Estimated by a model fitted to DFT

alpha-Al2O3 (R-3c), Sn on Al's site next to Ta on Al's site | ML-hybrid DFT (HSE06) | binding energy Eb ((Sn_Al-Ta_Al)′′′ formed from Sn_Al′ + Ta_Al′′, energy released on pairing) 0.72 eV
hafnia (Pca2_1), substitutional niobium on the hafnium site next to substitutional selenium on the oxygen site (Nb_Hf–Se_O) | surrogate hybrid DFT (HSE06) (remark: shallow levels aren't counted) | (+3/+1) defect level above the top of the valence band 1.53 eV
wurtzite gallium nitride, substitutional strontium on the gallium site next to interstitial sodium (Sr_Ga–Na_i) | ML-hybrid DFT (HSE06) (remark: shallow levels aren't counted) | (+1/0) defect level above the top of the valence band 0.33 eV
monoclinic zirconium dioxide (P2_1/c), substitutional cadmium on the zirconium site next to substitutional cadmium on the zirconium site (Cd_Zr–Cd_Zr) | ML-predicted hybrid DFT (HSE06) | binding energy Eb (EF at the CBM, energy released on pairing) -0.58 eV
4H-silicon carbide, vacancy-assisted diffusion of substitutional indium on carbon sites, charge state 0 | estimated DFT (r2SCAN) | migration barrier 5.05 eV
ZnTe (F-43m), Ga on Te's site next to interstitial F | ML-estimated hybrid DFT (HSE06) (remark: shallow levels aren't counted) | (0/-1) defect level above the top of the valence band 0.73 eV